Surrogate-model predictions for possibly hypothetical materials (not simulated directly).

When Rb3NiH5 [P4/mbm] is calculated with ML-r2SCAN meta-GGA, the volume is 19.0 Å^3/atom.
We ran ML-r2SCAN meta-GGA on LiInSn3 [C2/m] and found that its volume is 26.8 Å^3/atom.